Estimated by a model fitted to DFT

[estimated HSE06] 4H-SiC, first-neighbour pair formed by the K-on-Si substitution and one C atom in place of a host Si atom: binding energy (attraction positive) for C_Si(0) + K_Si(0) → C_Si–K_Si(0) = 1.44 eV
[surrogate HSE06] m-ZrO2, P_Zr substitutional defect next to Ta on the Zr sublattice (remark: shallow levels aren't counted): energy of the +2/0 transition above the valence band top = 4 eV
[ML-HSE06] BN (F-43m), one Ag atom in place of a host B atom as a nearest neighbour of one Be atom in place of a host B atom: pair binding energy at total charge -2 = -0.4 eV
[estimated HSE06] bixbyite Sc2O3, Cl on the O sublattice and one Li atom in an interstitial position side by side: binding energy (attraction positive) for Cl_O(+1) + Li_i(+1) → Cl_O–Li_i(+2) = -0.1 eV
[estimated HSE06] Cu2O (Pn-3m), interstitial indium diffusion, cuprite, charge +3: migration enthalpy = 0.58 eV
[ML-estimated HSE06] wurtzite AlN, arsenic in place of one nitrogen atom next to silicon replacing an aluminum atom (remark: shallow levels aren't counted): +2/+1 level, VBM-referenced = 0.59 eV
[ML-estimated HSE06] wurtzite ZnO (P63mc), Si substituting for O adjacent to H at an interstitial site (remark: shallow levels aren't counted): thermodynamic charge transition level (+3/+1) from the valence band = 0.5 eV
[ML-estimated HSE06] wurtzite GaN, complex of F in place of one N atom and Mo in place of one Ga atom (remark: shallow levels aren't counted): E(+3/+2) − E_VBM = 1.15 eV